A fitted model's guesses for possibly hypothetical materials (not simulated directly)

Rb2Se3 (space group Cmc21), (110) surface, from the bulk band edges | ML-HSE06 | electron affinity: 2.97 eV
NiAlGeSe₄ (space group I4̄), (110) slab, from the bulk band edges | ML-r2SCAN | electron affinity: 5.29 eV
RbGd₂CuTe₄ (space group Cmcm), (011) slab, from the bulk band edges | ML-HSE06 | electron affinity: 3.63 eV
Na₃CdTe₃ (space group P2₁/c), (011) slab, from the bulk band edges | ML-r2SCAN+rVV10 | electron affinity: 3.03 eV